A fitted model's guesses for known or invented materials.

When SrBiGaTiO6 [R3, #146] is calculated with ML-r²SCAN (remark: without LO-TO splitting), the top zone-centre optical mode is 766 cm^-1.
When Mn3SiO8 [C2/m] is calculated with ML-r²SCAN+U (remark: without LO-TO splitting), the top zone-centre optical mode is 822 cm^-1.
We ran ML-HSEsol on ZnIn2SiAs4 [I-4, #82] (remark: without LO-TO splitting) and found that its top zone-centre optical mode is 389 cm^-1.
We ran ML-r²SCAN on La3Mg3Ta3WC3N9 [Amm2, #38] (remark: without LO-TO splitting) and found that its top zone-centre optical mode is 1442 cm^-1.
We ran ML-r²SCAN on Li2AlF5 [Cmcm, #63] (remark: without LO-TO splitting) and found that its top zone-centre optical mode is 708 cm^-1.
When Gd10O12(SeO4)3 [C2] is calculated with ML-r²SCAN (remark: without LO-TO splitting), the top zone-centre optical mode is 854 cm^-1.
We ran ML-r²SCAN+rVV10 on Ra3Sr3As4Sb2 [P-62m] (remark: without LO-TO splitting) and found that its top zone-centre optical mode is 202 cm^-1.
We ran ML-r²SCAN on SrLaMgTaO6 [F-43m] (remark: without LO-TO splitting) and found that its top zone-centre optical mode is 835 cm^-1.
When HgIn2Se2 [R-3m, #166] is calculated with ML-r²SCAN+rVV10 (remark: without LO-TO splitting), the top zone-centre optical mode is 207 cm^-1.
When Rb3Be2PaO6 [P-3m1, #164] is calculated with ML-r²SCAN (remark: without LO-TO splitting), the top zone-centre optical mode is 1043 cm^-1.
We ran ML-r²SCAN+rVV10 on KLaCd2Te2S2 [P-3m1] (remark: without LO-TO splitting) and found that its top zone-centre optical mode is 273 cm^-1.
We ran ML-r²SCAN on CaHgZn2O4 [I-42m, #121] (remark: without LO-TO splitting) and found that its top zone-centre optical mode is 534 cm^-1.